Surrogate-model predictions

Formula, Space group, Case, Theory, Remark, Transition level above valence band (-1/-2) [eV]
monoclinic HfO2, P21/c, one W atom in place of a host Hf atom and W on the Hf sublattice on neighbouring sites, estimated HSE06, shallow levels aren't counted, 5.05